Values estimated by a neural network.

With ML-r²SCAN, we obtain for Sc₂FeB₂ (P4/mbm, no. 127) an isochoric specific heat capacity (298 K) of 0.590 kJ/(kg K).
With ML-r²SCAN, we obtain for MgHgSi₂As₄ (I4̄, no. 82) an isochoric specific heat capacity (298 K) of 0.308 kJ/(kg K).
Calculations on CuS2O5 (C2/c) with ML-r2SCAN+rVV10 yield an isochoric specific heat capacity (298 K) of 0.666 kJ/(kg K).
Calculations on Hf₂O(NbO₄)₂ (C2/m, no. 12) with ML-r²SCAN yield an isochoric specific heat capacity (298 K) of 0.353 kJ/(kg K).
Calculations on Na2AcScTe4 (P2/m) with ML-r2SCAN+rVV10 yield an isochoric specific heat capacity (298 K) of 0.236 kJ/(kg K).
Calculations on NbMoC (Fdd2, no. 43) with ML-r²SCAN yield an isochoric specific heat capacity (298 K) of 0.296 kJ/(kg K).
Calculations on Ba₄Li₄Er₂Te₂Se₉ (P4/mbm, no. 127) with ML-r2SCAN+rVV10 yield an isochoric specific heat capacity (298 K) of 0.265 kJ/(kg K).
Calculations on CdAsPO₄ (Pc, no. 7) with ML-r²SCAN yield an isochoric specific heat capacity (298 K) of 0.451 kJ/(kg K).
Calculations on RbY₂CuS₄ (Cmcm, no. 63) with ML-r²SCAN yield an isochoric specific heat capacity (298 K) of 0.406 kJ/(kg K).
Calculations on Ge₂P₂S₆ (R3̄, no. 148) with ML-r²SCAN yield an isochoric specific heat capacity (298 K) of 0.544 kJ/(kg K).
With ML-r2SCAN+rVV10, we obtain for calcium tetrahydroxyborate (Ca[B(OH)₄]₂) (P1̄, no. 2) an isochoric specific heat capacity (298 K) of 1.13 kJ/(kg K).
With ML-r²SCAN, we obtain for Ca2TiO3F2 (P4/nmm) an isochoric specific heat capacity (298 K) of 0.747 kJ/(kg K).